# Estimates from a network trained on simulations for real and hypothetical materials

compound  functional  remark  ΦBn [eV]
Rh(111) contact to ML PtTe2  ML-r2SCAN+rVV10 with HSE06 band edges  this method failed a lab check  1.1
Ru(10-11) contact to ML PtSe2  ML-r2SCAN+rVV10 with HSE06 band edges  this method failed a lab check  1.2
CoSi2(110) contact to ML α-In2Se3 (octahedral In down)  ML-r2SCAN+rVV10 with HSE06 band edges  this method failed a lab check  -0.2
W(110) contact to ML MoSe2  ML-r2SCAN+rVV10 with HSE06 band edges  this method failed a lab check  0.8
TaN(110) contact to ML InSe  ML-r2SCAN+rVV10 with HSE06 band edges  this method failed a lab check  1.0
monolayer GeS on Ru(10-10)  ML-r2SCAN+rVV10 with HSE06 band edges  this method failed a lab check  0.7
NbS2 contact to ML ZrSe2  ML-r2SCAN+rVV10 with HSE06 band edges  this method failed a lab check  1.0
HfN(100) contact to ML α-In2Se3 (octahedral In down)  ML-r2SCAN+rVV10 with HSE06 band edges  this method failed a lab check  -0.4
Cu(100) contact to ML TiS3  ML-r2SCAN+rVV10 with HSE06 band edges  this method failed a lab check  0.2
monolayer HfS2 on Al(110)  ML-r2SCAN+rVV10 with HSE06 band edges  this method failed a lab check  0.3
monolayer InSe on TiSe2  ML-r2SCAN+rVV10 with HSE06 band edges  this method failed a lab check  1.3
TiSe2 contact to ML MoTe2  ML-r2SCAN+rVV10 with HSE06 band edges  this method failed a lab check  1.4